Task: estimate the ML-HSE06 hybrid DFT result for NiNa₂Ge₁₁ (space group P4₂/mmc).
Answer: predicted Eg 0.00 eV

Q: What does ML-G0W0 with spin-orbit coupling give for TlSbSeS (space group P2₁/m)?
A: The predicted Eg is 0.80 eV.

Q: What does ML-G0W0 with spin-orbit coupling give for Zn₂BeP₂ (space group I4₁/amd)?
A: The predicted Eg is 1.47 eV.

Q: What does ML-HSE06 hybrid DFT give for SnAg₂MgGeS₈ (space group P1)?
A: The predicted Eg is 1.88 eV.